formula, symmetry, case, method, remark, result
TiCrCu5PO8, P-6m2, -, ML-r²SCAN+U, -, high-frequency dielectric constant ε∞ 6.7
Cu2O (111) [Pn-3m] covered by LaN (100) [Fm-3m], -, -, ML-r²SCAN+rVV10, this method failed a lab check, interface separation energy 1.7 J/m²
"crystalline VWN2/a-ZrO2 gate stack, with 7 O/nm² at the interface", -, -, ML-DFT (r2SCAN), a learned potential made the glass, unrelaxed W_sep 3.8 J/m²
FeMoF6, Fm-3m, "(100) surface, from the bulk band edges", ML-r²SCAN+U, -, VBM depth below vacuum 7.3 eV
PtAs2 (110) [Pa-3] covered by LaZn (110) [Pm-3m], -, -, ML-r²SCAN+rVV10, this method failed a lab check, interface separation energy 2.6 J/m²
a-Sb0.11Te0.29S0.6, -, -, ML-r²SCAN with HSE06's shift, a learned potential made the glass; this method failed a lab check, estimated Tauc bandgap Eg 1.0 eV
cubic NiPtSiIn, F-43m, -, ML-DFT (r2SCAN), -, ωp 6.4 eV
rhombohedral zinc beryllium nitride (ZnBe5N4), R3m, -, ML-hybrid DFT (HSE06), -, high-frequency dielectric constant ε∞ 4.7
monoclinic PdSeO3, P2_1/m, point defect N_O, ML-r²SCAN+rVV10 with HSE06 band edges, further charges may be stable, acceptor ionization energy (0/-) 1.5 eV
cubic potassium lutetium sulfide (KLuS2), I23, -, ML-DFT (r2SCAN), -, valence-band hole effective mass 0.9 m_0
monoclinic Al2Tl3Zn4InH2O12(010) surface, P2/c, -, ML-r²SCAN+rVV10, -, VBM depth below vacuum 5.4 eV
monoclinic La5O2NSe4, C2/m, -, ML-hybrid DFT (HSE06), -, estimated band gap Eg 2.2 eV
Cs2SrAg2PbCl8, P-1, -, ML-r²SCAN+rVV10, -, valence-band hole effective mass 2.0 m_0
tetragonal intermetallic La14YZr, P4/mmm, -, ML-DFT (r2SCAN), -, ωp 2.8 eV
SrZrO3 (110) [Pm-3m] covered by MoO3 (100) [Pnma], -, -, ML-r²SCAN+rVV10, this method failed a lab check, interface separation energy 0.5 J/m²
LaB6 (111)/W (110) interface, -, -, ML-r²SCAN+rVV10, this method failed a lab check, work of interfacial separation per unit area 3.3 J/m²